Estimates for ideal, clean interfaces

ML-r²SCAN+rVV10 gives P6₃/mmc Nb₂AlC(0001) with a Pnma PtSi(101) overlayer an ideal work of separation (W_sep) of 4.44 J/m^2.

ML-r²SCAN+rVV10 gives P2₁3 FeSi(110) with a P2₁/c Ba₂TiO₄(10-1) overlayer an ideal work of separation (W_sep) of 1.47 J/m^2.

ML-r²SCAN+rVV10 gives Pm-3n Nb3Au(110) on Pm-3m RuAl(110) an ideal work of separation (W_sep) of 4.87 J/m^2.

ML-r²SCAN+rVV10 gives Fddd BaAu2P4(001) on Pnnm PtO2(010) an ideal work of separation (W_sep) of 2.62 J/m^2.